# Machine-learning estimates for known or invented materials (not simulated directly)

Q: What does ML-DD-r2SCANH with spin-orbit coupling give for CsRbSe3 [Cmc21]?
A: The predicted E_gap is 2.31 eV.

Task: estimate the ML-HSE06 hybrid DFT result for triclinic Tl2Al2US4Kr2 [P-1, No. 2].
Answer: predicted E_gap 2.09 eV

Q: What does ML-HSE06 hybrid DFT give for tetragonal FeGa3Tl2Li2Cl16 [I-4, No. 82]?
A: The predicted E_gap is 3.13 eV.

Q: What does ML-HSE06 hybrid DFT give for monoclinic Co2La2BaGe3O12 [C2/c, No. 15]?
A: The predicted E_gap is 3.93 eV.

Task: estimate the ML-HSE06 hybrid DFT result for monoclinic InCs2Cl5 [P2_1/c, No. 14].
Answer: predicted E_gap 4.82 eV

Q: What does ML-HSE06 hybrid DFT give for orthorhombic Be3SiAs2Se2 [Cmm2, No. 35]?
A: The predicted E_gap is 1.95 eV.

Task: estimate the ML-HSE06 hybrid DFT result for K4SeO5 [P42/mnm].
Answer: predicted E_gap 3.22 eV

Q: What does ML-HSE06 hybrid DFT give for trigonal MgCa8Te8S [P3m1, No. 156]?
A: The predicted E_gap is 2.30 eV.